Estimates for ideal, clean interfaces

Task: estimate the estimated r2SCAN+rVV10 result for a hexagonal ScB2(11-20)/tetragonal TiGa3(112) junction.
Answer: work per unit area to separate the interface into two free surfaces 3.32 J m⁻²

Q: What does estimated r2SCAN+rVV10 give for Sr(001) deposited on SrF2(110) (fluorite type) (remark: this method failed a lab check: a work of adhesion's change between two substrates)?
A: The reversible work per unit area to separate the interface into two free surfaces is 0.5 J m⁻².

Task: estimate the estimated r2SCAN+rVV10 result for a fcc Pd(100)/rhombohedral GaF3(10-14) junction (remark: this method failed a lab check: work of separation).
Answer: work per unit area to separate the interface into two free surfaces 0.7 J m⁻²

Q: What does estimated r2SCAN+rVV10 give for a tetragonal Cu2CdSiTe4(110)/orthorhombic ThSe2(101) junction?
A: The work per unit area to separate the interface into two free surfaces is 0.47 J m⁻².

Q: What does estimated r2SCAN+rVV10 give for an orthorhombic Sb2S3(100)/rhombohedral BiAlO3(11-20) junction?
A: The work per unit area to separate the interface into two free surfaces is 0.59 J m⁻².

Q: What does estimated r2SCAN+rVV10 give for a rutile IrO2(100)/cubic CoGa(110) junction?
A: The work per unit area to separate the interface into two free surfaces is 2.72 J m⁻².

Q: What does estimated r2SCAN+rVV10 give for a cubic DyH2(111)/D0a TaNi3(001) junction?
A: The work per unit area to separate the interface into two free surfaces is 2.8 J m⁻².

Task: estimate the estimated r2SCAN+rVV10 result for a hexagonal Ti2InN(0001)/D0a TaNi3(010) junction.
Answer: work per unit area to separate the interface into two free surfaces 5.3 J m⁻²

Q: What does estimated r2SCAN+rVV10 give for a L21 Co2FeAl(111)/β-PbF2(111) junction (remark: this method failed a lab check: work of separation)?
A: The work per unit area to separate the interface into two free surfaces is 1.32 J m⁻².

Task: estimate the estimated r2SCAN+rVV10 result for a monoclinic MoO2(10-1)/orthorhombic PtF4(100) junction (remark: this method failed a lab check: work of separation).
Answer: work per unit area to separate the interface into two free surfaces 1.48 J m⁻²

Q: What does estimated r2SCAN+rVV10 give for P4/nmm SmSF(001) on I4/mmm Sr2ZnN2(001)?
A: The work per unit area to separate the interface into two free surfaces is 1.03 J m⁻².

Q: What does estimated r2SCAN+rVV10 give for I-42d ZnSnP2(110) on R-3m NaErS2(0001)?
A: The work per unit area to separate the interface into two free surfaces is 0.28 J m⁻².

Q: What does estimated r2SCAN+rVV10 give for an orthorhombic InS(010)/cubic Ge(111) junction?
A: The work per unit area to separate the interface into two free surfaces is 1.36 J m⁻².

Task: estimate the estimated r2SCAN+rVV10 result for I4/mmm ZrAl3(001) on Pm-3m KMgF3(100) (remark: this method failed a lab check: work of separation).
Answer: work per unit area to separate the interface into two free surfaces 0.67 J m⁻²

Q: What does estimated r2SCAN+rVV10 give for a hexagonal Co(10-11)/cubic LaPb3(110) junction?
A: The work per unit area to separate the interface into two free surfaces is 2.31 J m⁻².

Task: estimate the estimated r2SCAN+rVV10 result for a bcc W(100)/cubic CdF2(110) junction (remark: this method failed a lab check: work of separation).
Answer: work per unit area to separate the interface into two free surfaces 2.36 J m⁻²

Q: What does estimated r2SCAN+rVV10 give for a CsCl-type NdZn(111)/rhombohedral Ba2BiSbO6(01-12) junction (remark: this method failed a lab check: work of separation)?
A: The work per unit area to separate the interface into two free surfaces is 2.1 J m⁻².

Q: What does estimated r2SCAN+rVV10 give for Fm-3m ErSb(100) on P41212 Ti5Si4(001)?
A: The work per unit area to separate the interface into two free surfaces is 1.79 J m⁻².

Task: estimate the estimated r2SCAN+rVV10 result for a cubic TmAu(111)/monoclinic MoO2(100) junction.
Answer: work per unit area to separate the interface into two free surfaces 2.65 J m⁻²

Task: estimate the estimated r2SCAN+rVV10 result for a monoclinic NbSb2(20-1)/hexagonal V2AlC(0001) junction.
Answer: work per unit area to separate the interface into two free surfaces 3.41 J m⁻²

Q: What does estimated r2SCAN+rVV10 give for P6/mmm HfB2(10-11) on P21212 As2SO6(001) (remark: this method failed a lab check: work of separation)?
A: The work per unit area to separate the interface into two free surfaces is 0.94 J m⁻².

Q: What does estimated r2SCAN+rVV10 give for a tetragonal ZnGeP2(110)/rhombohedral Ga2O3(01-12) junction?
A: The work per unit area to separate the interface into two free surfaces is 0.94 J m⁻².

Q: What does estimated r2SCAN+rVV10 give for Fm-3m VN(100) on I-42m Cu2ZnGeS4(001) (remark: this method failed a lab check: work of separation)?
A: The work per unit area to separate the interface into two free surfaces is 0.81 J m⁻².

Q: What does estimated r2SCAN+rVV10 give for a cubic KBr(100)/TiO2(100) (P42/mnm) junction?
A: The work per unit area to separate the interface into two free surfaces is 0.35 J m⁻².

Q: What does estimated r2SCAN+rVV10 give for a bcc Cr(100)/hexagonal ZrNi3(10-10) junction?
A: The work per unit area to separate the interface into two free surfaces is 3.77 J m⁻².

Task: estimate the estimated r2SCAN+rVV10 result for a fcc Pt(100)/tetragonal AgGaSe2(110) junction (remark: this method failed a lab check: work of separation).
Answer: work per unit area to separate the interface into two free surfaces 2.38 J m⁻²

Q: What does estimated r2SCAN+rVV10 give for a trigonal BaMg2Sb2(0001)/cubic K2Se(111) junction?
A: The work per unit area to separate the interface into two free surfaces is 0.45 J m⁻².

Task: estimate the estimated r2SCAN+rVV10 result for an AlB2-type YSi2(10-11)/monoclinic Nb2O5(100) junction (remark: this method failed a lab check: work of separation).
Answer: work per unit area to separate the interface into two free surfaces 0.98 J m⁻²

Q: What does estimated r2SCAN+rVV10 give for F-43m ScAuSn(110) on P-43m Cu3NbSe4(110)?
A: The work per unit area to separate the interface into two free surfaces is 1.23 J m⁻².

Task: estimate the estimated r2SCAN+rVV10 result for Im-3m Fe(110) on P6422 TaSi2(0001).
Answer: work per unit area to separate the interface into two free surfaces 5.05 J m⁻²

Task: estimate the estimated r2SCAN+rVV10 result for a rhombohedral ScAlCO(01-12)/orthorhombic AlGaN2(010) [wurtzite (10-10)] junction.
Answer: work per unit area to separate the interface into two free surfaces 1.61 J m⁻²

Task: estimate the estimated r2SCAN+rVV10 result for a hexagonal HfB2(10-11)/orthorhombic Ir2Si(001) junction.
Answer: work per unit area to separate the interface into two free surfaces 4 J m⁻²